Machine-learning estimates, not calculations

Q: What does surrogate HSE06 hybrid DFT give for Mn_i diffusion in zirconium oxide ZrO2 in P2_1/c (monoclinic, q = 0)?
A: The migration barrier is 2.49 eV.

Q: What does estimated HSE06 hybrid DFT give for Mo on Ga's site next to Sn on Ga's site in β-Ga2O3 in C2/m?
A: The binding energy (> 0 is attractive) for Mo_Ga[+] + Sn_Ga[+] → (Mo_Ga–Sn_Ga)[2+] is -0.37 eV.